Surrogate-model predictions

Compound & Functional & Remark & Work of separation [J/m²] \\
\hline
cubic VN (100)/NaCl-type InTe (100) junction & ML-estimated r²SCAN+rVV10 & - & 0.77 \\
α-Co$_2$Si (101)/Cu3Au-type VIr$_3$ (110) junction & ML-estimated r²SCAN+rVV10 & - & 5.36 \\
cubic Pd$_3$Sn (111)/orthorhombic Ag$_2$SO$_4$ (001) junction & ML-estimated r²SCAN+rVV10 & this method failed a lab check: work of separation & 1.17 \\
antifluorite Rh$_2$P (111)/body-centered cubic K (110) junction & ML-estimated r²SCAN+rVV10 & - & 1.12 \\